ML-r²SCAN predicts that Cs4GaAlS4 in Pnma has a V/N of 35 Å^3/atom. ML-r²SCAN predicts that AgAl2GeNi9Pt2 in Cm has an unscreened plasma energy (minimum over polarisation directions) of 3.1 eV. ML-r²SCAN predicts that Al4HfIr5 in P4/mmm has a density of states at the Fermi level of 0.19 per eV per atom. ML-r²SCAN gives Al2Ba2S5 in Pbca a V/N of 26 Å^3/atom. ML-r2SCAN+rVV10 predicts that Fm-3m Al(111) on Im-3m W(100) has a shortest film–substrate distance of 2.6 angstrom. ML-r2SCAN+rVV10 predicts that CuAu(101) in contact with anti-rutile-type Ti2N(101) (remark: this method failed a lab check) has a contact angle (CA) of 11 deg. ML-r2SCAN+rVV10 gives Na2SeSn6Te7 in Pmmn a net spin moment of 0.00 μB per atom. ML-r²SCAN predicts that AlMo4N2Zn in P-6m2 has a VLT (10 nm film) of 24 %. ML-r²SCAN predicts that AgBaCu5 in P4/mmm has a percentage of solar radiation absorbed by an opaque slab of 34 %. ML-r2SCAN+U predicts that Bi2CoNi4O14Ti2 in P2_12_12 (temp. 300 K) has a percentage of lattice thermal conductivity from wave-like tunnelling of 13. ML-r²SCAN gives La3Dy2ErZn3Cu3 in Cmm2 (remark: 4f moments left out) a spin polarization of the current of -3 %. ML-r²SCAN gives GeMo6V2 in C2/m an interband part of Im ε(ω) at a photon energy of 5 eV of 15. ML-r²SCAN gives MgAlC2 in P4/mmm a real relative permittivity (n² − k²) at 633 nm of -2. ML-r²SCAN gives Mg12MoN16W3 in P2_1/c a κL,min of 1.7 W/m·K. ML-r2SCAN+rVV10 predicts that Al2BaSe4 in I422 has a basal-plane hole effective mass of 1.4 m0. ML-r2SCAN+rVV10 gives LiNb2S4 in P-3m1 an E_coh per atom of 5.3 eV per atom. ML-r²SCAN gives CaGa2 in P6_3/mmc an E of 110 GPa. ML-r²SCAN predicts that Al2BeC2 in Pmmn has a RI of 2.7. ML-r²SCAN predicts that CuScZn in Imma has a real relative permittivity (n² − k²) at 633 nm of -9. ML-r²SCAN predicts that Ba4N2S in Cmcm has a predicted smallest valence-to-conduction band separation at the same k-point of 0.8 eV. ML-r²SCAN gives Mg2NbPt4Ge3 in P-4m2 a reflectance at 450 nm of 50 %. ML-r²SCAN gives Ba6CaLa2O7S3 in Fd-3m a n_max − n_min of 0.00. ML-r2SCAN+rVV10 shifted to the HSE06 gap predicts that C2H8W2N2Se2 in Pbca has a predicted onset energy in excess of the band gap Eg of 0.14 eV. ML-r²SCAN gives MgSc2Al9Cu6Ag in R3 an E_coh per atom of 3.9 eV per atom.